ML-r²SCAN predicts that the O5Y2Zr (013) surface (P2_1/c, #14) has an E_surf of 1.06 J m⁻². ML-r²SCAN gives Ge3Sn (P-4m2, #115) a formation enthalpy of 0.07 eV per atom. ML-HSE06 predicts that COSc2 (Pmmn, #59) has a predicted band gap of 0.15 eV. ML-r²SCAN+rVV10 gives InSn3 (P6_3/mcm, #193) a shear modulus μ of 11.5 GPa. ML-HSE06 predicts that the Mg3MoO6 (01-12) surface (R-3, #148) (from the bulk band edges) has an ionisation energy of 7.10 eV. ML-r²SCAN predicts that AlCsFO4Sb (P6_1, #169) (remark: without LO-TO splitting) has a top zone-centre optical mode of 911 cm-1. ML-r²SCAN gives the MgO8Sb2Ti (111) surface (Pmm2, #25) an ionisation energy of 7.59 eV. ML-r²SCAN+rVV10 gives the (100) surface of Te2OF2 (C2/m) (from the bulk band edges) an ionisation energy of 5.79 eV. ML-r²SCAN+rVV10 gives Ag2AlBiTe4 (I-4, #82) (temperature: 300) an average lattice thermal conductivity κL at 300 K without isotope scattering (Boltzmann transport equation, r2SCAN) of 0.53 W m-1 K-1. ML-r²SCAN gives SiO2 with a crystalline W3ZrC4 overlayer (remark: a learned potential made the glass; this method failed a lab check) a gate electrode EWF of 4.04 eV. ML-r²SCAN+rVV10 gives Sn9Te13 (P4/n, #85) a predicted band gap of 0.00 eV. ML-r²SCAN+rVV10 predicts that Cd2F5Rb (P2_1/m, #11) has a formation enthalpy of -2.63 eV per atom. ML-HSE06, on the structure from r²SCAN+U predicts that Fe15S16 (P1, #1) has an ε_inf of 10.2. ML-r²SCAN predicts that amorphous Nb60Fe40 (at.%) (remark: a learned potential made the glass; the modulus is about 15% above a fully relaxed glass's) has an E of 114 GPa. ML-r²SCAN gives Ca2F5GaSe2 (C2/m, #12) (at 300 K) an isotopically pure κph of 2.28 W m-1 K-1. ML-r²SCAN+rVV10 gives CH3I (Pnma, #62) a valence-band hole effective mass of 2.18 m₀.